Estimated by a model fitted to DFT

Compound, Method, Remark, Ideal work of separation [J/m^2]
P-62m Pd2Si(11-21) on I4/mcm Ta5Si3(101), ML-predicted r2SCAN+rVV10, -, 3.8
film of Fm3̄m PtIn₂(110) on I4̄2d CuGaSe₂(110), ML-predicted r2SCAN+rVV10, this method failed a lab check: work of separation, 0.9
film of Fm3̄m Co₂MnGa(110) on I4/m Ti₄O₅(100), ML-predicted r2SCAN+rVV10, -, 2.8
film of R3̄c Zr₃O(101̄1) on I4/mmm Pt₂Si(112), ML-predicted r2SCAN+rVV10, -, 3.9
film of P6/mmm BaAg₅(101̄0) on Pm3̄m NbO(100), ML-predicted r2SCAN+rVV10, -, 2.1
film of P6/mmm YCu₅(101̄0) on P6₂22 TaGe₂(101̄1), ML-predicted r2SCAN+rVV10, -, 2.7
film of P3̄m1 MgCl₂(0001) on P3̄m1 CaZn₂As₂(0001), ML-predicted r2SCAN+rVV10, -, 0.2
NiAl(110) on Pt-ended PtCoO2(0001) (delafossite structure), ML-predicted r2SCAN+rVV10, "this method has passed no lab check, and failed one on pairs that react", 5.4
Pm-3m PrMg(100) on P4/mmm MnIr(110), ML-predicted r2SCAN+rVV10, -, 3.1
I-42m V3S(110) on P42/mnm MnF2(100), ML-predicted r2SCAN+rVV10, this method failed a lab check: work of separation, 1.4
Im-3m V(110) on Pnma CaSnO3(001), ML-predicted r2SCAN+rVV10, this method failed a lab check: work of separation, 4.5
film of P6₃/mmc Na₃P(0001) on P3̄m1 SrMg₂As₂(101̄1), ML-predicted r2SCAN+rVV10, -, 0.7
film of P4₂/mnm CrO₂(100) on Pnma TiB(001), ML-predicted r2SCAN+rVV10, -, 4.2
P63/mmc Zr(10-10) on Fm-3m Al(111), ML-predicted r2SCAN+rVV10, -, 3.1
film of R3̄ BiI₃(011̄2) on F4̄3m GaP(110), ML-predicted r2SCAN+rVV10, -, 0.3
Cmcm Nb2B3(010) on P63/mmc Nb2AlC(0001), ML-predicted r2SCAN+rVV10, -, 4.6
Fm-3m ZrN(100) on Pm-3m ScPt3(100), ML-predicted r2SCAN+rVV10, -, 3.5
P4/mbm Mo3B2(201) on Pm-3m CoGa(110), ML-predicted r2SCAN+rVV10, -, 3.8
P-3m1 PtTe2(0001) on Pm-3n V3Sn(111), ML-predicted r2SCAN+rVV10, -, 2.4
film of P6₃/mmc Tm(0001) on P6₃/mmc Os(101̄0), ML-predicted r2SCAN+rVV10, -, 4.7
film of F4̄3m InP(110) on I4/mmm K₂MgH₄(001), ML-predicted r2SCAN+rVV10, -, 0.4
P213 RhSi(100) on P213 RuGe(100), ML-predicted r2SCAN+rVV10, this method failed a lab check: work of separation, 4
film of Pm3̄m LaZn(110) on P4/nmm ThOTe(001), ML-predicted r2SCAN+rVV10, this method failed a lab check: work of separation, 1
film of P4₂/mnm ZnSb₂O₆(100) on P6₃/mmc BaNiO₃(112̄0), ML-predicted r2SCAN+rVV10, -, 1